Values estimated by a neural network for known or invented materials (not simulated directly):

ML-r²SCAN run on Sc2TiNi2 [Immm] finished: energy width ΔE of the hyperbolic window = 0.000 eV
ML-r²SCAN run on V2RuRh3 [P2/m] finished: energy width ΔE of the hyperbolic window = 0.000 eV
ML-r²SCAN run on BiHfS2 [C2/c] finished: energy width ΔE of the hyperbolic window = 0.003 eV
ML-r²SCAN run on Ca7Al16Ni2Pd3Pt2 [C2] finished: energy width ΔE of the hyperbolic window = 0.000 eV